Surrogate-model predictions (not calculations):

We ran ML-HSE06 on the (110) surface of Rb2InHg3Br11 (space group P4/nbm) (from the bulk band edges) and found that its IP is 7.15 eV.

We ran ML-HSE06 on Na21CaZr12O35(YO2) (space group Pm, #6) and found that its predicted bandgap energy is 5.38 eV.